| formula | space group | case | theory | remark | result |
|---|---|---|---|---|---|
| Mg0.375Hg0.625Se/ZnTe heterojunction, pseudomorphic on MgSe(001) | - | - | ML-HSE06 + SOC | this method failed a lab check | electron barrier from the first layer into the second 1.71 eV |
| Rb2S | #225 | (210)-oriented surface | ML-r2SCAN+rVV10 | - | surface energy 0.30 J/m2 |
| Cu3Cs2Ge5O14 | #2 | - | ML-r²SCAN | - | mean electron effective mass 12.0 m_e |
| ordered Zn0.25Mg0.75Te | #115 | native Mg interstitial, in the growth regime where the defect forms most readily | ML-r2SCAN+rVV10 with HSE06 band edges | further charges may be stable | formation energy with Fermi level in mid gap 1.49 eV |
| C13H11ClO3S | #2 | (013)-oriented surface | ML-RPBE | - | adsorption energy of O by RPBE 2.12 eV |
| Cu(111) (Fm-3m)/SrTiN2(001) (P4/nmm) interface | - | - | ML-r2SCAN+rVV10 with HSE06 band edges | this method failed a lab check | electron barrier 0.73 eV |
| tetragonal V5Si3 | - | (102)-oriented surface | ML-r²SCAN | - | work function 4.34 eV |
| AlGaZn3O6 | #160 | (21-31)-oriented surface, from the bulk band edges | ML-r2SCAN+rVV10 | - | ionization energy 6.17 eV |
| FeF3 | #136 | (101)-oriented surface | ML-r2SCAN+U+rVV10 | - | ionization energy 9.65 eV |
| a-(B2O3)0.51(Nb2O5)0.49 | - | - | ML-r2SCAN with HSE06's shift | a learned potential made the glass; this method failed a lab check | predicted Tauc gap 4.39 eV |
| Ge0.0625Si0.9375/Si heterojunction, pseudomorphic on Ge(001) | - | - | ML-HSE06 + SOC | this method failed a lab check | hole barrier from the first layer into the second 0.03 eV |
| Co54Fe18Nb16B12 metallic glass (at.%) | - | - | ML-r²SCAN | a learned potential made the glass | formation energy 0.02 eV/atom |
| Tl3AsS4 | P63 | - | ML-r²SCAN | - | static dielectric constant 16.2 |
| Au(111) on Li2CO3(001) (zabuyelite structure) | - | - | ML-r2SCAN+rVV10 with HSE06 band edges | - | electron barrier 4.66 eV |
| La2N3H3 | #70 | (115)-oriented surface | ML-r²SCAN | - | surface energy 0.53 J/m2 |
| amorphous SiO2–HfO2 dielectric stack incorporating a layer of Mg–Be–O with cation fractions of 75% Mg and 25% Be | - | - | ML-r²SCAN | a learned potential made the glass; this method failed a lab check; the HfO2 is largely crystalline | threshold shift -0.259 V |
| Pt3Te4(0001) (R-3m)/ZnTe(100) (F-43m) interface | - | - | ML-r2SCAN+rVV10 with HSE06 band edges | this method failed a lab check | electron barrier 1.93 eV |
| LaI2Cl | #58 | - | ML-r²SCAN | - | shear modulus 11.8 GPa |
| FrSeO2I | P21/m | - | ML-r²SCAN | - | mean electron effective mass 0.53 m_e |
| AlSb(001) with a MgPd overlayer | - | - | ML-r²SCAN | - | interface energy 0.34 J/m² |
| Ta2N | #164 | vacancy-mediated Ta self-diffusion, path: the easiest | ML-r2SCAN on a learned potential's paths | - | migration barrier 2.55 eV |
| B2O3(01-11) (P3_121)/Li2O(111) (Fm-3m) stack | - | - | ML-r2SCAN+rVV10 | this method failed a lab check | work of separation 0.72 J/m² |
| CuSi2 | Pnnm | (101) surface | an ML model of the study of adsorption in HSE06+D4 (starting from r2SCAN's structures) | - | adsorption energy of CO by HSE06+D4 -0.77 eV |
| Cu4CsSe3 | #123 | neutral Se vacancy, Se-rich | ML-r²SCAN | - | formation energy 2.00 eV |
| amorphous Ga39Y35Al26 oxynitride with 38% N | - | - | ML-HSE | a learned potential made the glass | predicted gap with tail states 3.53 eV |
| CuLiP2N4 | #15 | (110)-oriented surface, from the bulk band edges | ML-r²SCAN | - | ionization energy 5.11 eV |
| Zn0.25Cd0.5Mg0.25Se/Ga0.375Al0.625Sb heterojunction, pseudomorphic on InAs(001) | - | - | ML-HSE06 + SOC | this method failed a lab check | electron barrier from the first layer into the second 0.90 eV |
| Im-3m Ta(111) on P21/c ZnAs2(100) | - | - | ML-r2SCAN+rVV10 with HSE06 band edges | this method failed a lab check | electron barrier 0.50 eV |
| ZnB2Se4 | #166 | - | ML-rev-vdW-DF2 | - | formation energy -0.15 eV/atom |
| Fr5BiMo4O16 | C2/c | Nb on Mo's site | ML-r2SCAN with HSE06 band edges | further charges may be stable | transition level above valence band (0/-1) 1.36 eV |
| Si3O4N2H2 | #121 | neutral O vacancy, O-rich | ML-r2SCAN+rVV10 | - | formation energy 5.13 eV |
| MgO | - | substitutional Cu impurity at the Mg site | ML-HSE | further charges may be stable | transition level above valence band (+1/0) 1.33 eV |